Machine-learning estimates, not calculations

## R-3c LaCuO3(01-12) on P42/mnm CrO2(101)
ML-predicted r2SCAN+rVV10 results
work of separation: 3.5 J/m²

## I41/amd YSi2(001) deposited on Im-3m Mo(110)
ML-predicted r2SCAN+rVV10 results
work of separation: 4 J/m²

## Fm-3m Co2MnSn(100) deposited on Pnma SrHfO3(010)
ML-predicted r2SCAN+rVV10 results
remark: this method failed a lab check: work of separation
work of separation: 2.4 J/m²

## Fm-3m ScSe(100) on R-3 Pd20Te7(11-20)
ML-predicted r2SCAN+rVV10 results
work of separation: 1.9 J/m²

## P42/mnm TiO2(100) on R-3m RbPrSe2(10-14)
ML-predicted r2SCAN+rVV10 results
work of separation: 0.7 J/m²

## I4/mmm Pt2Si(101) on C2/m Nb2Se(001)
ML-predicted r2SCAN+rVV10 results
work of separation: 1.7 J/m²

## I-42d ZnSiAs2(110) deposited on P-4m2 InGaSb2(100) [zincblende (110)]
ML-predicted r2SCAN+rVV10 results
work of separation: 0.7 J/m²

## Pnma PdSi(101) deposited on Ibam Ti6Ge5(010)
ML-predicted r2SCAN+rVV10 results
work of separation: 2.8 J/m²

## Pa-3 PdAs2(100) deposited on Pm-3m PrMg(100)
ML-predicted r2SCAN+rVV10 results
work of separation: 2.8 J/m²

## P-3m1 PtTe2(0001) deposited on I4/mcm Zr2Ni(211)
ML-predicted r2SCAN+rVV10 results
work of separation: 2.2 J/m²

## P63/mmc Ti(10-11) deposited on P-3m1 TiSe2(0001)
ML-predicted r2SCAN+rVV10 results
work of separation: 2.7 J/m²

## Fm-3m La(111) deposited on P6/mmm LaGa2(0001)
ML-predicted r2SCAN+rVV10 results
work of separation: 2.7 J/m²